Estimates for ideal, clean interfaces

a tetragonal Zr5Te4(110)/tetragonal CuAl2(101) junction was studied in estimated r2SCAN+rVV10, where its work of separation equals 1.11 J/m².